Neural-network predictions for real and hypothetical materials

Cs₇Mg₇Mn₃CdIn₇Cl₅₀ (space group P1̄) | ML-r2SCAN+U+rVV10 | m_h: 16.9 mₑ
non-crystalline Co₃₃Si₄₁B₁₁N₁₅ (at.%, ρ = 2.743 g/cm³) | ML-r2SCAN (remark: a learned potential made the glass) | static dielectric constant: 16.6
FeNbO2F4 (space group C2/c) | ML-r2SCAN+U | shear modulus: 45.1 GPa
Ti2Cu3 on β-Ga2O3(001) | ML-r2SCAN with HSE06 band edges (remark: this method failed a lab check) | E_c − E_F at the interface: 0.00 eV
Pr₂Cd₃Sb₄ (space group Pc) | ML-r2SCAN+rVV10 | enthalpy of formation: -0.67 eV atom⁻¹
amorphous Si60Mg36Rh4 oxide | ML-r2SCAN (remark: a learned potential made the glass) | predicted band gap including tail states: 3.72 eV
film of rock-salt KH(100) on cubic ScN(100) | ML-r2SCAN+rVV10 (remark: this method failed a lab check) | ideal work of separation: 0.47 J/m^2
CaVO(AsO4) (space group C2/c) | ML-r2SCAN+U | enthalpy of formation: -2.43 eV atom⁻¹
C₃H₁₀CdCl₂O₂Se (space group Pna2₁) | ML-r2SCAN+rVV10 | enthalpy of formation: -0.55 eV atom⁻¹
BaMg₅P₄ (space group Immm) | ML-r2SCAN | lattice contribution to the thermal conductivity at 300 K (directional average, single isotope per element, r2SCAN + BTE): 2.38 W/m·K
film of cubic SrTiO₃(100) on rock-salt NdS(100) | ML-r2SCAN+rVV10 (remark: this method failed a lab check) | ideal work of separation: 1.84 J/m^2
Zr₃Nb₃InGa₄Au₂O₂₂ (space group Cc) | ML-HSE06, on the structure from r2SCAN+rVV10 | HSE06 electronic dielectric constant: 4.76
Rb₃Er₃Ta₂CO₁₃ (space group P2₁2₁2₁) | ML-r2SCAN | lattice contribution to the thermal conductivity at 300 K (directional average, single isotope per element, r2SCAN + BTE): 1.23 W/m·K
Zr₂V₃TcO₁₂ (space group P4̄2₁m) | ML-r2SCAN+U | bulk modulus K: 228 GPa
VCo₂Ir (space group P4/mmm) | ML-r2SCAN | shear modulus: 135 GPa
NiHgPd₂OF₅ (space group P1̄) | ML-r2SCAN+U (remark: without LO-TO splitting) | highest-frequency Γ mode without LO–TO splitting: 638 cm-1
BIn3P4 (space group P-43m), In migration by the vacancy mechanism, charge: 3, path: the easiest | ML-HSE06 on a learned potential's paths | E_mig: 1.61 eV
Zr₃Ba₃O (space group Fd3̄m), (111) surface | ML-r2SCAN+rVV10 | γ_surf: 0.56 J/m^2
C₂₂H₄₄N₂O₄ (space group P1̄) | ML-r2SCAN+rVV10 | m_h: 14.5 mₑ
Y₂PdSn₃ (space group Cm) | ML-PBEsol | enthalpy of formation: -0.71 eV atom⁻¹
Li3GaO3 (space group P21), O vacancy | ML-HSE06 (remark: further charges may be stable) | trap level E_t − E_v (0/-1): 5.58 eV
RuAl(110) on Sn-ended SrSnO3(010) (orthorhombic perovskite structure) | ML-r2SCAN+rVV10 (remark: this method failed a lab check) | ideal work of separation: 2.23 J/m^2
1L BiOCl/ZrSiSe interface | ML-r2SCAN+rVV10 with HSE06 band edges (remark: this method failed a lab check) | E_c − E_F at the interface: 0.22 eV
wurtzite-stannite Cu₂MgSiSe₄, Ni-for-Mg substitution | ML-r2SCAN with HSE06 band edges (remark: further charges may be stable) | trap level E_t − E_v (+1/0): 0.06 eV